| crystal | symmetry | method | result |
|---|---|---|---|
| KYSeS | R3m | ML-r2SCAN+SOC | spin-splitting parameter α of the valence band 0.0656 eV Å |
| As4 Cd3 Ce2 | P3̄m1, #164 | ML-r2SCAN+rVV10 | average volume per atom 25.1 Å^3/atom |